compound; functional; remark; elastic modulus [GPa]
amorphous Si95B5 oxynitride with 50% N; ML-r2SCAN+rVV10; a learned potential made the glass; 157